1. cubic cobalt aluminide (110) on a NiGa(201) [P4/mmm] substrate, lattice match 2: ML-r2SCAN+rVV10 contact potential 0.23 eV
2. Ca2In2O5 [P21/c]: ML-r2SCAN meta-GGA highest LO frequency of the IR-active modes 661 1/cm
3. rhombohedral Ni6YAl(BO3)6 [No. 148]: ML-HSE06 hybrid DFT estimated minimum vertical gap between the valence and conduction bands 5.44 eV
4. tetragonal Ag3MgIn2 [No. 139], (001) surface: ML-r2SCAN meta-GGA isotropic part of the surface stress tensor (positive for tension) 0.89 N/m